Estimates for ideal, clean interfaces

Formula; Method; Remark; Work of separation [J/m²]
In (110) on Fe2O3 (01-12); estimated r2SCAN+rVV10; this method failed a lab check: work of separation; 0.93